Neural-network predictions for real and hypothetical materials.

With ML-r²SCAN+D3, we obtain for amorphous As$_{11}$Sb$_8$Se$_{14}$Te$_{67}$ (remark: a learned potential made the glass) a formation energy of 0.1 eV/atom.

Calculations on amorphous Sr$_{0.65}$Si$_{0.35}$O$_{1.35}$ with ML-r2SCAN (remark: a learned potential made the glass) yield a formation energy of -3.2 eV/atom.

Calculations on amorphous La59Si22Al10Ta9 oxide with ML-r2SCAN (remark: a learned potential made the glass) yield a formation energy of -3.5 eV/atom.

With ML-r2SCAN, we obtain for amorphous S66La34 oxide (remark: a learned potential made the glass) a formation energy of -2.7 eV/atom.

Calculations on amorphous Si95La5 oxynitride with 25% N with ML-r2SCAN (remark: a learned potential made the glass) yield a formation energy of -2.4 eV/atom.

With ML-r2SCAN, we obtain for amorphous Si68Co22Ta10 oxynitride with 21% N (remark: a learned potential made the glass) a formation energy of -2.3 eV/atom.

With ML-r2SCAN, we obtain for amorphous Al$_{0.49}$Si$_{0.44}$Ti$_{0.07}$O$_x$N$_y$ (N/(N+O) = 0.19) (remark: a learned potential made the glass) a formation energy of -2.6 eV/atom.

With ML-r2SCAN, we obtain for amorphous La$_{0.63}$Si$_{0.37}$O$_x$N$_y$ (N/(N+O) = 0.11) (remark: a learned potential made the glass) a formation energy of -3.2 eV/atom.

Calculations on amorphous Si$_{0.6}$Y$_{0.4}$O$_x$N$_y$ (N/(N+O) = 0.33) with ML-r2SCAN (remark: a learned potential made the glass) yield a formation energy of -2.6 eV/atom.

Calculations on amorphous As$_{26}$Se$_{10}$Te$_{64}$ with ML-r²SCAN+D3 (remark: a learned potential made the glass) yield a formation energy of 0.1 eV/atom.

Calculations on amorphous MgO–Al₂O₃–SiO₂ (71.3 mol% MgO, 17 mol% Al₂O₃, 11.7 mol% SiO₂) with ML-r2SCAN (remark: a learned potential made the glass) yield a formation energy of -2.9 eV/atom.

Calculations on amorphous S$_{49}$Sb$_{13}$Si$_{38}$ with ML-r²SCAN+D3 (remark: a learned potential made the glass) yield a formation energy of -0.4 eV/atom.

With ML-r2SCAN, we obtain for amorphous Si$_{0.78}$Sr$_{0.14}$Ti$_{0.08}$O$_x$N$_y$ (N/(N+O) = 0.32) (remark: a learned potential made the glass) a formation energy of -2.3 eV/atom.

With ML-r²SCAN+D3, we obtain for amorphous As$_{14}$Ga$_{16}$S$_{24}$Se$_{43}$Si$_3$ (remark: a learned potential made the glass) a formation energy of -0.3 eV/atom.

Calculations on amorphous As$_{46}$Sc$_7$Se$_{33}$Si$_5$Te$_9$ with ML-r²SCAN+D3 (remark: a learned potential made the glass) yield a formation energy of -0.1 eV/atom.

Calculations on amorphous Si$_{0.54}$Ta$_{0.35}$Al$_{0.11}$O$_x$N$_y$ (N/(N+O) = 0.17) with ML-r2SCAN (remark: a learned potential made the glass) yield a formation energy of -2.6 eV/atom.